# Values estimated by a neural network (not simulated directly)

According to ML-HSE, Dy on Ba's site in BaZrO3 (I4/mcm) (remark: further charges may be stable; 4f levels left out) has an E(+/0) - E_VBM of 4.72 eV.
According to ML-r²SCAN, the Pt impurity in HCP Co at T = 550 K has a free energy of grain boundary segregation of -0.25 eV.
At the ML-r2SCAN+rVV10 level, neutral V_Ca in BaCaS2 (I4_1, No. 80) (calcium chemical potential at its upper limit) shows a formation enthalpy of 7.20 eV.
At the ML-r2SCAN+rVV10 with HSE06 band edges level, tetragonal MgSiAs2(100) grown on HfO2(110) [Pca2_1] shows a VBO (MgSiAs2 relative to HfO2) of 3.78 eV.